Learned estimates of DFT results for materials that may not exist (not calculations).

With an ML model of a learned potential, we obtain for melt-quenched amorphous tantalum silicon yttrium oxynitride (Ta0.52Si0.39Y0.09O2.021N0.129) a mass density of 5.2 g/cc.